Estimated by a model fitted to DFT

Crystal	Functional	Remark	Interfacial work of separation [J m⁻²]
P6/mmm YSi2(11-20) on C2/m Ni3Sn4(100)	estimated r2SCAN+rVV10	-	2.56
Fe3Al2Si4(010) (Cmcm) on top of GaAs(110) (F-43m)	estimated r2SCAN+rVV10	this method failed a lab check: work of separation	1.86
Nb3Pt(110) (Pm-3n) on top of Ti(0001) (P63/mmc)	estimated r2SCAN+rVV10	-	4.86
CaIn2P2(0001) (P63/mmc) on top of ZrO2(111) (Fm-3m)	estimated r2SCAN+rVV10	-	0.96
Cd(0001) (P63/mmc) on top of YB6(111) (Pm-3m)	estimated r2SCAN+rVV10	-	0.92
PdHg(101) (P4/mmm) on top of MnPt(101) (P4/mmm)	estimated r2SCAN+rVV10	-	2.57
BaMgF4(010) (Cmc21) on top of CuInSe2(110) (I-42d)	estimated r2SCAN+rVV10	-	0.52
Sb(01-15) (R-3m) on top of ZrSi(001) (Cmcm)	estimated r2SCAN+rVV10	-	1.46
Pb(001) on MoO3(100) (molybdite structure)	estimated r2SCAN+rVV10	this method failed a lab check: a work of adhesion's change between two substrates	0.61
TiSi(001) (Pnma) on top of Cu(111) (Fm-3m)	estimated r2SCAN+rVV10	-	2.88
Ga(010) coating on V-terminated aluminium diboride-structured VB2(0001)	estimated r2SCAN+rVV10	this method has passed no lab check, and failed one on pairs that react	3.99
Pm-3m LaZn(100) on P4/nmm BiOF(001)	estimated r2SCAN+rVV10	this method failed a lab check: work of separation	1.25
Mg(0001) on W2C(111) (ζ-Fe2N structure)	estimated r2SCAN+rVV10	this method has passed no lab check, and failed one on pairs that react	2.48
TaP(103) (I41md) on top of ZnO(10-10) (P63mc)	estimated r2SCAN+rVV10	this method failed a lab check: work of separation	1.53
NbB2(10-11) (P6/mmm) on top of MoP2(010) (Cmc21)	estimated r2SCAN+rVV10	-	1.64
Ca(111) (Fm-3m) on top of Ti3O(0001) (P-31c)	estimated r2SCAN+rVV10	-	2.2